# Estimates from a network trained on simulations (not simulated directly)

ML-r2SCAN gives an IrHf gate on amorphous HfO2 (remark: a learned potential made the glass) a work per unit area to separate the interface without relaxation of 3.7 J/m2.
ML-r2SCAN gives Na2LiVO4 (I-4) (300 K) a lattice contribution to thermal conductivity in the isotopically pure limit of 3 W/m-K.
ML-r²SCAN with HSE06 band edges gives the Sr5Ge3/3C-SiC(001) interface (remark: this method failed a lab check) an n-SBH of 0.5 eV.
ML-r²SCAN+D3 predicts that melt-quenched amorphous Ge19S32Se49 (remark: a learned potential made the glass) has a form. energy of -0.1 eV per atom.
ML-r2SCAN predicts that Ca4La2Al18InGa (R-3m) has a K0 of 64 GPa.
ML-r2SCAN predicts that Ti2MnGeRuCu (Cmmm) has an estimated energy gap of 0.0 eV.
ML-r²SCAN+U predicts that LiCr4GaO8 (P21/m) has an electron effective mass m* of 3 m_e.
ML-r2SCAN gives Al5Zr (P4/mmm) an estimated energy gap of 0.0 eV.
ML-r²SCAN+rVV10 gives Pd(111) on ZnAl2O4(001) (spinel type) (remark: this method failed a lab check) an interfacial work of separation of 1.1 J/m2.
ML-evGW0 gives Ca3Al4P4N6 (P2) an estimated energy gap of 2.4 eV.
ML-r²SCAN+D4 gives Mo26Se53 (P1) a ΔEf of -0.7 eV per atom.
ML-r²SCAN+rVV10 with HSE06 band edges gives a tetragonal ZrO2(100)/monoclinic Ag2SiS3(001) stack a valence band offset (ZrO2 relative to Ag2SiS3) of -1.8 eV.
ML-r2SCAN predicts that the InBi/GaSb(110) interface has an energy per unit interface area of 0.4 J/m2.
ML-r²SCAN+U predicts that MgV2O6 (magnesium metavanadate) (C2) has a hole effective mass mh* of 5 m_e.
ML-r2SCAN predicts that the YSe/3C-SiC(110) interface has an energy per unit interface area of 1.9 J/m2.
ML-r2SCAN predicts that Ba3SiS5 (Pnma) (300 K) has a lattice contribution to thermal conductivity in the isotopically pure limit of 1.0 W/m-K.
ML-r2SCAN gives ZnGaNi4Pt2 (F-43m) a bulk resistivity at room temperature of 10 μΩ cm.
ML-r2SCAN predicts that TiTaAlC (P-6m2) has a bare plasma frequency ωpl of 3.4 eV.
ML-RPBE gives the (111) face of Bi3Fe20Ga6 (Fm-3m) a carbon adsorption energy calculated with the RPBE functional of 2.0 eV.
ML-r2SCAN predicts that Ti2AlSnRu4 (P-3m1) has a ΔEf of -0.6 eV per atom.
ML-HSE06 predicts that a fluorine atom occupying a sulfur lattice site (F_S) in AgInS2 (silver indium disulfide) (Cm) (remark: further charges may be stable) has a donor level (+/0) above Ev of 1.2 eV.
ML-RPBE gives the (100) surface of IrBiAs (P21/c) an oxygen adsorption energy calculated with the RPBE functional of 1.3 eV.
ML-LDA gives MgSc8SiS10 (P-1) a ΔEf of -1.9 eV per atom.